# Predictions of a model fitted to DFT for materials that may not exist

[ML-r2SCAN+rVV10] AlSiS₃ [No. 12]: hole mass = 1.21 m_e
[ML-DFT-HSE06] Ac2MgRuO6 [Cmc21]: formation energy = -2.66 eV per atom
[ML-DFT-r2SCAN] Ca2Hf15Ta3Ti10N30 [Amm2]: bulk modulus = 265 GPa
[ML-r2SCAN with HSE06 band edges] LaIr5 on CdSe(0001) (remark: this method failed a lab check): electron barrier = -0.51 eV
[ML-r2SCAN and HSE06] Ba(ClO₃)₂ [No. 28]: static dielectric constant = 6.7
[ML-DFT-r2SCAN] As₂O₅ [No. 59], neutral As-site vacancy (V(As)), As-rich: formation energy = 8.51 eV
[ML-DFT-r2SCAN] MnNiSb₂ (0001) [No. 164]: adsorption energy of CO by r2SCAN = -1.32 eV
[ML-r2SCAN+rVV10] Pd₄Ir₅Bi (001) [No. 139]: surface energy = 0.69 J/m²
[ML-r2SCAN with HSE06 band edges] Ag₂GeS₃ [No. 36], Sb replacing Ge (Sb(Ge)), under the most favorable growth conditions for the defect (remark: further charges may be stable): formation energy with Fermi level in mid gap = 0.77 eV
[ML-r2SCAN+rVV10 with HSE06 band edges] P-3m1 PtSe2(0001) on P63/mmc YCuO2(10-10) (remark: this method failed a lab check): electron barrier = 2.69 eV
[ML-DFT-r2SCAN] MgCoSi₂ (010) [No. 63]: surface energy = 1.27 J/m²
[ML-evGW0] Al₂SiS [No. 115]: predicted band gap = 1.24 eV
[ML-r2SCAN+rVV10] melt-quenched amorphous Y₂O₃-TiO₂ (34.2 mol% Y₂O₃, balance TiO₂) (remark: a learned potential made the glass): Young's modulus = 119 GPa
[ML-HSE06+SOC] InₓGa₁₋ₓAs (x = 0.9375)/In₀.₆₂₅Ga₀.₃₇₅As₀.₅Sb₀.₅ heterojunction on InAs(001) (remark: this method failed a lab check): electron barrier from the first layer into the second = 0.34 eV
[ML-DFT-r2SCAN] Hf2TiN2 [Immm]: formation energy = -1.61 eV per atom
[ML-DFT-HSE06] PbW₄O₁₂ [No. 12]: predicted band gap = 0.00 eV